# Approximate values from a learned model for real and hypothetical materials

orthorhombic HoAl₄Ga₃Ag₆Sn (Amm2, No. 38)
functional: ML-DFT (r2SCAN)
plasma frequency: 4.55 eV

(001)-oriented triclinic CuTiO₃ surface (P1̄, No. 2)
functional: ML-DFT (r2SCAN)
ionization energy: 6.46 eV

Al0.0625Ga0.9375As0.5625Sb0.4375/InAs0.125P0.5Sb0.375 on InP(001)
functional: ML-HSE06 + SOC
remark: this method failed a lab check
Ev(Al₀.₀₆₂₅Ga₀.₉₃₇₅As₀.₅₆₂₅Sb₀.₄₃₇₅) - Ev(InAs₀.₁₂₅P₀.₅Sb₀.₃₇₅): -0.09 eV

triclinic KBa₂CaHf₃TaO₁₂ (P1, No. 1)
functional: ML-DFT (r2SCAN)
ε_inf: 4.27